Estimates, from a fitted model

Table. ML-estimated lattice constant a [angstroms].
tetragonal Ba₃H₂Rh₂O₅ (I4/mmm) 4.629
cubic ZnAlCo₄O₈ (Fd3̄m) 8.40
hexagonal La₃GaFeTe₇ (P6₃) 11.46
trigonal La₀.₇Y₁.₃O₃ (P3̄m1) 5.630
BeH4N2 (I41/amd) 7.60
trigonal La₂STe₂ (P3̄m1) 4.868
rhombohedral Mn₀.₄₆₇₅Co₀.₀₈₂₅Bi₂.₁Te₄Pb₀.₃₃ (R3̄m) 4.397
PrNiAs2 (P4/nmm) 4.050